Output of a DFT surrogate for known or invented materials (not first-principles results):

Calculations on the Pt (111)/Sr-terminated SrVO3 (001) interface with ML-r²SCAN+rVV10 (remark: this method failed a lab check) yield a work of separation of 1.46 J m-2.
With ML-DFT-r2SCAN, we obtain for Sr5Ge5Si2 (C2/m) a shear modulus G of 29.9 GPa.
Calculations on the point defect N_{O} in AgRhO2 (R-3m) (defect formation energy minimized over growth conditions) with ML-r²SCAN with HSE06 band edges (remark: further charges may be stable) yield a formation energy (E_F = E_g/2) of 2.46 eV.
With ML-r²SCAN and HSE06, we obtain for Ca2RuCl8 (C2/m) a high-frequency dielectric constant of 3.27.
Calculations on a-GaSbS (atomic ratio Ga:Sb:S = 56:20:24) with ML-r²SCAN with HSE06's shift (remark: a learned potential made the glass; this method failed a lab check) yield an estimated Tauc gap energy E_T of 0.63 eV.
With ML-DFT-r2SCAN, we obtain for a single cobalt impurity atom in Hf (P6_3/mmc) an enthalpy of solution from the pure element of 1.07 eV.
Calculations on the NiAl (110)/LiF (001) interface with ML-r²SCAN+rVV10 (remark: this method failed a lab check) yield a work of separation of 0.31 J m-2.
With ML-RPBE, we obtain for AgIn4Ga2 (010) (Cc) a RPBE adsorption energy of H of 0.34 eV.
With ML-r²SCAN+rVV10 with HSE06 band edges, we obtain for hexagonal InN (11-20) grown on zinc-blende ZnTe (100) a valence band lineup (film measured from the substrate) of -0.73 eV.
With ML-r²SCAN+rVV10, we obtain for a-Si21.1Al8.7W3.7O66.4 (remark: a learned potential made the glass) a formation energy per atom (E_form) of -2.88 eV/atom.
Calculations on a-Si18.7Hf14.7O66.7 with ML-r²SCAN+rVV10 (remark: a learned potential made the glass) yield a dens. of 5.08 g/cc.
With ML-r²SCAN+rVV10 with HSE06 band edges, we obtain for the Cu (001)/MgF2 (100) interface a Schottky barrier height for electrons of 2.56 eV.
With ML-r²SCAN+rVV10 with HSE06 band edges, we obtain for a hexagonal LaGa2 (0001) contact on orthorhombic Si2N2O (010) (remark: this method failed a lab check) a Schottky barrier height for electrons of 3.40 eV.
With ML-DFT-r2SCAN, we obtain for Ni6CO8 (110) (P4_2nm) an O adsorption energy (r2SCAN) of 1.86 eV.
With ML-r²SCAN+rVV10, without spin-orbit coupling, over all directions, we obtain for RaGaBTe4 (P4/nbm) an effective mass of electrons of 0.30 m0.
With ML-DFT-r2SCAN, we obtain for the 4H-SiC (0001)–Hf5Sn3 interface an areal energy density of the interface of 1.58 J m-2.